Estimates, from a fitted model

For each compound: ML-estimated band gap [eV]; ML-estimated modulus of compression [GPa]; ML-estimated room-temperature thermal conductivity [W/(m K)]; ML-estimated melting point T_m [K]
Cs₀.₅K₁.₅TaAgS₄ [Fddd] is 2.8, 17, 0.72, 1036
Eu3Bi2O7 is 2.4, 100, 2.53, 1699
Ba₀.₉₄Sr₀.₀₆O is 4.2, 75, 1.46, 2117
Sn₀.₆₄Cd₀.₃₆O is 1.8, 38, 2.35, 1065
KYTe₂ is 2.4, 30, 2.20, 1583
Sn₀.₉Pt₀.₁O₂ is 3.4, 220, 29.2, 1920
Ca₅P₂O₁₂ [P2₁/c] is 5.6, 100, 2.74, 1814
Ce₀.₇La₀.₃In₃S₆ is 1.2, 64, 0.91, 1378
Ce₂PCl₃ is 2.1, 50, 1.32, 1418
NaZnBO₃ [P1̄] is 3.1, 65, 2.78, 1272
RbCuBr₃ [P6₃/mmc] is 1.7, 15, 0.61, 713
KGeAsS₅ is 2.4, 19, 1.23, 772
CrO₉Sc₃Y₂ is 3.4, 180, 2.48, 2439
HgS₃Tl₄ is 1.4, 21, 0.51, 721
HNa2K4B7O14 [P-1] is 5.8, 41, 1.60, 1083
NiCuO₂ is 1.7, 150, 10.9, 1690
SrAl₀.₁Sn₀.₉O₃ is 4.3, 170, 3.66, 2076
Bi2SBr2O11 is 3.9, 42, 0.96, 772
Ba₄Sr₆B₃Br₃O₁₃ is 5.1, 60, 1.43, 1730
Pb₀.₀₈Eu₀.₉₂CdSnSe₄ is 1.9, 35, 0.77, 1151
BaMnO₂ is 2.6, 80, 2.36, 1747
Co₂O₃ is 1.5, 240, 17.2, 1777
CoFeCl₄ is 3.6, 25, 2.29, 817
Sr₃Si₀.₈₇Bi₂.₁₃S₈ is 1.7, 41, 0.59, 1292